Provenance: each value below was estimated by a machine-learned model emulating the named method, and none was calculated or measured. Some random noise has been added.

At the ML-predicted HSE06 level, the pairing energy (isolated neutral defects minus neutral pair, positive if bound) for a complex of a single Mo atom replacing Al and a single Cu interstitial at nearest-neighbour separation in AlAs is 0.55 eV.
The ML-predicted HSE06 pairwise binding energy for Si at a site normally held by W as a nearest neighbour of As on the S sublattice in monolayer WS2 (remark: all defects neutral) is about 0.8 eV.
With ML-predicted HSE06, the defect-pair binding energy (all species neutral, positive for attraction) for Nb occupying one Mg site paired with interstitial N at nearest-neighbour distance in MgO is 5.3 eV.
ML-predicted HSE06 pair binding energy (neutral charge states, negative if unbound) for one Y atom in place of a host Ti atom with a single Sc interstitial as its nearest neighbour in anatase TiO2: 3.7 eV.
For a complex of the Na interstitial and one S atom in an interstitial position at nearest-neighbour separation in cuprite Cu2O (remark: all defects neutral), the pairwise binding energy at the ML-predicted HSE06 level of theory is about 1.91 eV.
For a pair of adjacent defects in AlAs comprising Si substituting for As and a single In atom replacing Al, the ML-predicted HSE06 pair binding energy (neutral charge states, negative if unbound) is about 0.1 eV.
For reference, the ML-predicted HSE06 neutral-pair binding energy for a complex of the Bi_C substitutional defect and the V_C defect at nearest-neighbour separation in 3C-SiC is 2.46 eV.
Our ML-predicted HSE06 estimate of the pair dissociation energy (energy needed to split the neutral pair into isolated neutral defects) for 4H-SiC containing an extra Cl atom between lattice sites and substitutional P on the C site as nearest neighbours is 2.6 eV.
System: an added Nb atom on top of the layer in the first coordination shell of a single Be atom replacing Mo in monolayer MoSe2; functional: ML-predicted HSE06; binding energy (drop in energy from two distant neutral defects to one neutral pair): 4.51 eV.
ML-predicted HSE06 puts the defect-pair binding energy for a pair of adjacent defects in zinc-blende GaSb comprising Be substituting for Ga and Ca occupying one Ga site (remark: all defects neutral) at 0.46 eV.
[ML-predicted HSE06] The pair binding energy (neutral charge states, negative if unbound) for substitutional Bi on the O site directly beside interstitial Ag in ZnO (P63mc) is 1.71 eV.
